Neural-network predictions for possibly hypothetical materials (not calculations)

formula, symmetry, system, functional, remark, result
K3Er2IrS6, C2/m, iridium antisite on the erbium site, ML-HSE06, further charges may be stable; 4f levels left out, transition level above valence band (+1/0) 0.29 eV
(001)-oriented Th3Cu6Ni2SbS8 surface, Cmm2, -, ML-r2SCAN, -, adsorption energy of OH by r2SCAN -0.52 eV
(101)-oriented CaMoTeO6 surface, P2_12_12, from the bulk band edges, ML-HSE06, -, ionization energy 7.44 eV
Ti2PCu2, P4/nmm, (111) surface, ML-r2SCAN, -, surface energy 1.78 J/m2